Read every value below as a machine-learned estimate of what the stated method would give, not as a calculation or measurement. Some random noise has been added.

Method: estimated HSE06; property: defect-pair binding energy; structure: a vacant O site and Re occupying one Zr site in adjacent positions in the ZrO2 (P21/c) lattice (remark: all defects neutral); value: 2.67 eV.
In estimated HSE06, the pair stabilization energy (energy saved by combining two neutral defects into a neutral complex) associated with a single O interstitial with Cl on the O sublattice as its nearest neighbour in anatase TiO2 is 1.8 eV.
For reference, the estimated HSE06 defect-pair binding energy (all species neutral, positive for attraction) for the 1NN complex of Sn at a site normally held by W with one Sn atom in place of a host W atom in bulk 2H-WSe2 is about 0.9 eV.
For the defect-pair binding energy (all species neutral, positive for attraction) for a complex of the Ag-on-Hf substitution and an interstitial Co atom at nearest-neighbour separation in Hf0.5Zr0.5O2 in hafnia's polar orthorhombic form, with Hf and Zr in alternate (001) planes, the estimated HSE06 value is 5.6 eV.
Checked the estimated HSE06 defect-defect binding energy for one Pd atom in an interstitial position directly beside Na at an interstitial site in GaN (P63mc) (remark: all defects neutral) and got 2.33 eV.
Evaluating the pairing energy (isolated neutral defects minus neutral pair, positive if bound) for a single Hf interstitial next to the F_i defect in La2O3 (P-3m1) with estimated HSE06 gives 4.3 eV.
For a system consisting of an extra Cr atom between lattice sites adjacent to substitutional O on the N site in Si3N4 (P63/m) (remark: all defects neutral), the estimated HSE06 pair binding energy is 1.0 eV.
For one Zr atom in an interstitial position immediately neighbouring Cl at a site normally held by O in GeO2 (P42/mnm), we find the estimated HSE06 binding energy (neutral pair relative to its separate neutral parts, positive if bound) to be -0.9 eV.
With the estimated HSE06 functional, the pairing energy (isolated neutral defects minus neutral pair, positive if bound) for a pair of adjacent defects in rutile TiO2 comprising Ni on the Ti sublattice and a single Cr atom replacing Ti works out to 1.3 eV.
Property: complex binding energy (sum of the two neutral formation energies minus that of the neutral pair); system: the Ge_B substitutional defect paired with the V_N defect at nearest-neighbour distance in bulk hexagonal BN; estimated HSE06 value: 4.62 eV.
Applied to Hf at an interstitial site and a single N interstitial in adjacent positions in the diamond lattice, estimated HSE06 gives the neutral-pair binding energy as 5.51 eV.
For reference, the estimated HSE06 pair binding energy for the 1NN complex of the O adatom with Si on the S sublattice in monolayer WS2 (remark: all defects neutral) is 2.6 eV.
If you need the neutral binding energy (referenced to the two isolated neutral defects, positive if pairing is favoured) for monolayer MoS2 with Cl on the S sublattice sitting right next to the B adatom, estimated HSE06 gives about 3.05 eV.
[estimated HSE06] The binding energy (energy released when two neutral defects form a neutral pair) for interstitial Ta adjacent to one Ti atom in place of a host In atom in InP (F-43m) is about 1.2 eV.
According to estimated HSE06, the complex binding energy (sum of the two neutral formation energies minus that of the neutral pair) for WSe2 (P63/mmc) with interstitial Mn sitting right next to Pd at a site normally held by W equals 2.8 eV.
Question: For interstitial Zr directly beside substitutional P on the Sn site in rutile SnO2, what is the defect binding energy (pair and separate parts all uncharged, positive means bound) in estimated HSE06? Answer: 3.1 eV.
Next is the first-neighbour pair formed by an interstitial H atom and O on the N sublattice in bulk hexagonal BN, where estimated HSE06 puts the binding energy (energy released when two neutral defects form a neutral pair) at 2.5 eV.
